Machine-learning estimates, not calculations

zircon-type HfSiO4, Y_Si-Cl_i complex; estimated HSE06; neutral binding energy 3.45 eV
rutile SnO2 (P42/mnm), Cr_i defect directly beside Co at an interstitial site; estimated HSE06; binding energy of the 0 complex 0.63 eV